Values estimated by a neural network for possibly hypothetical materials (not simulated directly).

Calculations on lithium vanadium selenide (Li3VSe4) (P-43m) with ML-r2SCAN+rVV10 yield a K_0 of 14.9 GPa.